Estimates, from a fitted model

For each compound: ML-estimated indentation hardness [GPa]; ML-estimated bulk modulus [GPa]; ML-estimated atomic volume [Å³]; ML-estimated formation enthalpy [eV/atom]
Yb<sub>5</sub>Ga<sub>3</sub> intermetallic: 1.7 40.6 27.4 -0.50
Gd2Ni14B: 5.4 165 12.62 -0.25
CuHgPSe8Y3: 2.9 55 23.8 -1.2
Ti2.7Al0.3Mo7: 6.8 219 15.80 -0.14
Ni<sub>2</sub>As (nickel arsenide): 3.3 165 12.21 -0.29
Nb<sub>0.885</sub>O<sub>0.02</sub>B<sub>1.98</sub>: 26 295 8.91 -0.74
Hf<sub>3</sub>SiSn<sub>2</sub>: 6.1 128 20.1 -0.65
Hf0.18Ta0.82C0.94: 19 323 11.25 -0.8